Predictions of a model fitted to DFT (not simulated directly).

## Al0.0625Ga0.9375As0.6875P0.3125/GaAs0.125P0.875 on GaAs(001)
ML-HSE06 with spin–orbit coupling results
remark: this method failed a lab check
conduction-band offset (GaAs0.125P0.875 minus Al0.0625Ga0.9375As0.6875P0.3125): -0.12 eV

## GaAs/Si interface, (001) orientation, at the in-plane lattice constant of In0.375Al0.625As
ML-HSE06 with spin–orbit coupling results
remark: this method failed a lab check
conduction-band offset (Si minus GaAs): -0.50 eV

## InxAl1−xP (x = 0.8125)/ZnSe1−xTex (x = 0.5625) interface, (001) orientation, at the in-plane lattice constant of Ge
ML-HSE06 with spin–orbit coupling results
remark: this method failed a lab check
conduction-band offset (ZnSe0.4375Te0.5625 minus In0.8125Al0.1875P): 0.39 eV

## InxAl1−xP (x = 0.75)/AlxGa1−xAs (x = 0.375) interface, (110) orientation, at the in-plane lattice constant of Ge
ML-HSE06 with spin–orbit coupling results
remark: this method failed a lab check
conduction-band offset (Al0.375Ga0.625As minus In0.75Al0.25P): 0.15 eV

## In0.125Ga0.875As0.4375P0.5625/AlxGa1−xP (x = 0.5) interface, (001) orientation, at the in-plane lattice constant of AlP
ML-HSE06 with spin–orbit coupling results
remark: this method failed a lab check
conduction-band offset (Al0.5Ga0.5P minus In0.125Ga0.875As0.4375P0.5625): -0.28 eV

## In0.25Al0.75As0.6875P0.3125/ZnSe interface, (001) orientation, at the in-plane lattice constant of GaAs
ML-HSE06 with spin–orbit coupling results
remark: this method failed a lab check
conduction-band offset (ZnSe minus In0.25Al0.75As0.6875P0.3125): -0.13 eV

## Ge1−xSnx (x = 0.125)/InxGa1−xAs (x = 0.625) interface, (001) orientation, at the in-plane lattice constant of In0.625Al0.375As
ML-HSE06 with spin–orbit coupling results
remark: this method failed a lab check
conduction-band offset (In0.625Ga0.375As minus Ge0.875Sn0.125): -0.08 eV

## In0.125Ga0.875As0.25Sb0.75/AlSb interface, (001) orientation, at the in-plane lattice constant of InSb
ML-HSE06 with spin–orbit coupling results
remark: this method failed a lab check
conduction-band offset (AlSb minus In0.125Ga0.875As0.25Sb0.75): 1.01 eV

## In0.9375Al0.0625As0.5625P0.4375/Zn0.125Cd0.1875Mg0.6875Se interface, (001) orientation, at the in-plane lattice constant of GaSb
ML-HSE06 with spin–orbit coupling results
remark: this method failed a lab check
conduction-band offset (Zn0.125Cd0.1875Mg0.6875Se minus In0.9375Al0.0625As0.5625P0.4375): 0.76 eV

## Si1−xGex (x = 0.03125)/Ge1−xSnx (x = 0.125) interface, (001) orientation, at the in-plane lattice constant of Ge
ML-HSE06 with spin–orbit coupling results
remark: this method failed a lab check
conduction-band offset (Ge0.875Sn0.125 minus Si0.96875Ge0.03125): 0.68 eV

## In0.3125Al0.125Ga0.5625P0.4375Sb0.5625/In0.25Al0.5625Ga0.1875As0.4375Sb0.5625 on InP(001)
ML-HSE06 with spin–orbit coupling results
remark: this method failed a lab check
conduction-band offset (In0.25Al0.5625Ga0.1875As0.4375Sb0.5625 minus In0.3125Al0.125Ga0.5625P0.4375Sb0.5625): 0.22 eV

## Al0.125Ga0.875As0.25P0.75/AlAs1−xSbx (x = 0.25) interface, (001) orientation, at the in-plane lattice constant of GaAs
ML-HSE06 with spin–orbit coupling results
remark: this method failed a lab check
conduction-band offset (AlAs0.75Sb0.25 minus Al0.125Ga0.875As0.25P0.75): -0.10 eV

## AlxGa1−xSb (x = 0.4375)/InxAl1−xAs (x = 0.75) interface, (001) orientation, at the in-plane lattice constant of GaSb
ML-HSE06 with spin–orbit coupling results
remark: this method failed a lab check
conduction-band offset (In0.75Al0.25As minus Al0.4375Ga0.5625Sb): -0.96 eV

## CdS0.5625Se0.4375/In0.3125Ga0.6875Sb on InP(001)
ML-HSE06 with spin–orbit coupling results
remark: this method failed a lab check
conduction-band offset (In0.3125Ga0.6875Sb minus CdS0.5625Se0.4375): 0.64 eV

## Al0.6875Ga0.3125Sb/InAs0.875Sb0.125 on InAs(001)
ML-HSE06 with spin–orbit coupling results
remark: this method failed a lab check
conduction-band offset (InAs0.875Sb0.125 minus Al0.6875Ga0.3125Sb): -1.36 eV

## AlxGa1−xSb (x = 0.1875)/In0.1875Al0.8125As0.75Sb0.25 interface, (001) orientation, at the in-plane lattice constant of GaAs0.125Sb0.875
ML-HSE06 with spin–orbit coupling results
remark: this method failed a lab check
conduction-band offset (In0.1875Al0.8125As0.75Sb0.25 minus Al0.1875Ga0.8125Sb): -0.08 eV

## GaAs1−xSbx (x = 0.8125)/In0.5625Al0.4375As0.875Sb0.125 interface, (001) orientation, at the in-plane lattice constant of GaSb
ML-HSE06 with spin–orbit coupling results
remark: this method failed a lab check
conduction-band offset (In0.5625Al0.4375As0.875Sb0.125 minus GaAs0.1875Sb0.8125): -0.13 eV

## In0.625Al0.375As0.4375P0.5625/MgS interface, (001) orientation, at the in-plane lattice constant of InP
ML-HSE06 with spin–orbit coupling results
remark: this method failed a lab check
conduction-band offset (MgS minus In0.625Al0.375As0.4375P0.5625): 0.56 eV

## InxAl1−xAs (x = 0.4375)/CdxMg1−xS (x = 0.75) interface, (001) orientation, at the in-plane lattice constant of In0.875Al0.125As
ML-HSE06 with spin–orbit coupling results
remark: this method failed a lab check
conduction-band offset (Cd0.75Mg0.25S minus In0.4375Al0.5625As): -0.21 eV

## InxGa1−xSb (x = 0.5)/InxAl1−xAs (x = 0.8125) interface, (001) orientation, at the in-plane lattice constant of In0.375Ga0.625Sb
ML-HSE06 with spin–orbit coupling results
remark: this method failed a lab check
conduction-band offset (In0.8125Al0.1875As minus In0.5Ga0.5Sb): -0.51 eV

## Al0.875Ga0.125As/Ge on In0.6875Al0.3125P(001)
ML-HSE06 with spin–orbit coupling results
remark: this method failed a lab check
conduction-band offset (Ge minus Al0.875Ga0.125As): -0.24 eV

## InxAl1−xN (x = 0.0625)/AlxGa1−xN (x = 0.6875) interface, (10−10) orientation, at the in-plane lattice constant of Al0.75Ga0.25N
ML-HSE06 with spin–orbit coupling results
remark: this method failed a lab check
conduction-band offset (Al0.6875Ga0.3125N minus In0.0625Al0.9375N): -0.06 eV

## AlxGa1−xSb (x = 0.8125)/AlxGa1−xSb (x = 0.125) interface, (001) orientation, at the in-plane lattice constant of InAs0.0625P0.9375
ML-HSE06 with spin–orbit coupling results
remark: this method failed a lab check
conduction-band offset (Al0.125Ga0.875Sb minus Al0.8125Ga0.1875Sb): 0.04 eV

## MgxZn1−xO (x = 0.0625)/ZnO interface, (0001) orientation, at the in-plane lattice constant of Mg0.375Zn0.625O
ML-HSE06 with spin–orbit coupling results
remark: this method failed a lab check
conduction-band offset (ZnO minus Mg0.0625Zn0.9375O): -0.10 eV